Ruddlesden-Popper Zr3Ba4S10 in I4/mmm / ML-r²SCAN+rVV10 / mean lattice thermal conductivity with one isotope of each element at 300 K by the Boltzmann equation in r2SCAN: 1.67 W/(m K)
tetragonal nickel gallium sulfide in I-42m, temperature: 300 K / ML-r²SCAN / isotopically pure lattice thermal conductivity: 20.0 W/(m K)
tetragonal MgCa8Sr7As8F8 in P4/nmm / ML-r²SCAN+rVV10 / mean lattice thermal conductivity with one isotope of each element at 300 K by the Boltzmann equation in r2SCAN: 3.14 W/(m K)
AgGeMnSnSe4 in I-4, at 300 K / ML-r²SCAN+rVV10 / isotopically pure lattice thermal conductivity: 0.58 W/(m K)
tetragonal calcium silicon nitride in I-42d, temperature: 300 / ML-r²SCAN / mean lattice thermal conductivity with one isotope of each element at 300 K by the Boltzmann equation in r2SCAN: 8.6 W/(m K)
TlPb2BiO4 in Cmm2 / ML-r²SCAN / mean lattice thermal conductivity with one isotope of each element at 300 K by the Boltzmann equation in r2SCAN: 1.42 W/(m K)
Cs2NaBi in Cmcm, at 300 K / ML-r²SCAN / isotopically pure lattice thermal conductivity: 0.46 W/(m K)
Fr2CdGeSe4 in Pca21, temperature: 300 / ML-r²SCAN+rVV10 / mean lattice thermal conductivity with one isotope of each element at 300 K by the Boltzmann equation in r2SCAN: 0.319 W/(m K)
CdAu2SiS4 in Cmm2 / ML-r²SCAN+rVV10 / mean lattice thermal conductivity with one isotope of each element at 300 K by the Boltzmann equation in r2SCAN: 1.62 W/(m K)
orthorhombic Zn7Zr4CO16 in Pnma, temperature: 300 K / ML-r²SCAN+rVV10 / isotopically pure lattice thermal conductivity: 2.08 W/(m K)
cubic IrThTe in F-43m, temperature: 300 / ML-r²SCAN / mean lattice thermal conductivity with one isotope of each element at 300 K by the Boltzmann equation in r2SCAN: 3.8 W/(m K)
triclinic Zn4SrBa3Si8P16 in P1 / ML-r²SCAN / mean lattice thermal conductivity with one isotope of each element at 300 K by the Boltzmann equation in r2SCAN: 2.37 W/(m K)
tetragonal RhMgSr2O6 in I4/m, temperature: 300 K / ML-r²SCAN / isotopically pure lattice thermal conductivity: 2.58 W/(m K)
cubic K2FrAs in Fm-3m, temperature: 300 K / ML-r²SCAN+rVV10 / isotopically pure lattice thermal conductivity: 0.63 W/(m K)
triclinic PbTe8Se7O32 in P1, temperature: 300 K / ML-r²SCAN / isotopically pure lattice thermal conductivity: 1.00 W/(m K)
monoclinic Al2InPSe2 in C2/c / ML-r²SCAN / mean lattice thermal conductivity with one isotope of each element at 300 K by the Boltzmann equation in r2SCAN: 3.5 W/(m K)
Al2SiTe in I-42d, temperature: 300 / ML-r²SCAN / mean lattice thermal conductivity with one isotope of each element at 300 K by the Boltzmann equation in r2SCAN: 17.6 W/(m K)
orthorhombic Sn3Ge7P6Se22 in Pmc2_1, temperature: 300 / ML-r²SCAN+rVV10 / mean lattice thermal conductivity with one isotope of each element at 300 K by the Boltzmann equation in r2SCAN: 0.56 W/(m K)
orthorhombic sulfur trioxide in P2_12_12_1, temperature: 300 K / ML-r²SCAN / isotopically pure lattice thermal conductivity: 1.98 W/(m K)
orthorhombic GaLaTe3 in Cmc2_1 / ML-r²SCAN+rVV10 / mean lattice thermal conductivity with one isotope of each element at 300 K by the Boltzmann equation in r2SCAN: 1.72 W/(m K)
rhombohedral Bi2Tl3PaSe9 in R3c / ML-r²SCAN+rVV10 / mean lattice thermal conductivity with one isotope of each element at 300 K by the Boltzmann equation in r2SCAN: 0.39 W/(m K)
tetragonal InKSe2 in P4/mbm, temperature: 300 K / ML-r²SCAN+rVV10 / isotopically pure lattice thermal conductivity: 2.08 W/(m K)
Sn2TeSe in P21/m, at 300 K / ML-r²SCAN / isotopically pure lattice thermal conductivity: 1.06 W/(m K)
orthorhombic CaAg2SiO4 in Fdd2 / ML-r²SCAN+rVV10 / mean lattice thermal conductivity with one isotope of each element at 300 K by the Boltzmann equation in r2SCAN: 1.03 W/(m K)
orthorhombic Al3CuP2Te2 in Fmm2, temperature: 300 / ML-r²SCAN / mean lattice thermal conductivity with one isotope of each element at 300 K by the Boltzmann equation in r2SCAN: 11.4 W/(m K)
monoclinic ThLi2S3 in C2/m / ML-r²SCAN / mean lattice thermal conductivity with one isotope of each element at 300 K by the Boltzmann equation in r2SCAN: 1.15 W/(m K)
orthorhombic Ge5S6O4 in Ima2, temperature: 300 K / ML-r²SCAN+rVV10 / isotopically pure lattice thermal conductivity: 2.95 W/(m K)
orthorhombic praseodymium borate in Pna2_1, temperature: 300 K / ML-r²SCAN / isotopically pure lattice thermal conductivity: 3.18 W/(m K)
monoclinic NpSc2Li3Se6 in C2/m, temperature: 300 K / ML-r²SCAN / isotopically pure lattice thermal conductivity: 2.19 W/(m K)
orthorhombic Sn2SrO4 in Pmna, temperature: 300 K / ML-r²SCAN / isotopically pure lattice thermal conductivity: 4.8 W/(m K)
orthorhombic GaTmY4N6 in Ibca, temperature: 300 K / ML-r²SCAN / isotopically pure lattice thermal conductivity: 4.1 W/(m K)
SrCa2MoO6 in P-1, at 300 K / ML-r²SCAN / isotopically pure lattice thermal conductivity: 2.60 W/(m K)